material=Gd0.94H3O3Pr0.06, property=ML-estimated highest zone-center phonon frequency, value=100 THz

material=IrZnCe, property=ML-estimated highest zone-center phonon frequency, value=6.1 THz

material=CoTiK4F10, property=ML-estimated highest zone-center phonon frequency, value=18 THz